# ML estimates (not calculations)

ML-r2SCAN run on amorphous Fe88B8P4 (remark: a learned potential made the glass; the modulus is about 15% above a fully relaxed glass's) finished: E-modulus = 151 GPa
ML-r2SCAN+rVV10 run on SrCaMgSbAs (Cmc21) finished: bulk modulus = 42.5 GPa